1. copper thiocyanate (CuSCN) (P6_3mc), Zn-for-N substitution: ML-r2SCAN with HSE06 band edges (remark: further charges may be stable) (0/−) acceptor level above the valence band 1.55 eV
2. lanthana (La2O3) (Pccn), Hf-for-La substitution: ML-r2SCAN with HSE06 band edges (remark: further charges may be stable) (0/−) acceptor level above the valence band 4.65 eV
3. Ca3MgO4 (Pm-3m), Li-for-Ca substitution: ML-r2SCAN with HSE06 band edges (remark: further charges may be stable) (0/−) acceptor level above the valence band 0.77 eV
4. CuAlP2S6 (R3), S vacancy: ML-r2SCAN+rVV10 with HSE06 band edges (remark: further charges may be stable) (0/−) acceptor level above the valence band 2.38 eV